Formula; Space group; Functional; Surface formation energy [J/m²]
Cd12NSe15YZn3 (10-11) surface; R3m; ML-DFT (r2SCAN); 0.47
Ca4NaSe5 (010) surface; Immm; ML-r²SCAN+rVV10; 0.50